Calculated results with some random noise added

| formula | space group | system | functional | remark | result |
|---|---|---|---|---|---|
| monoclinic ZrO2 | - | nearest-neighbour pair of N substituting for O and Sc on the Zr sublattice | approximate HSE06 | the host may rearrange around N_O–Sc_Zr(+3) | transition level above valence band (+3/+2) 1.39 eV |
| InGaZnO4 | P2/m | Hf_In-V_Ga pair, an ordered alloy | approximate HSE06 | Hf_In–v_Ga can rearrange into a lower defect | thermodynamic charge transition level (-1/-2) from the valence band 1.72 eV |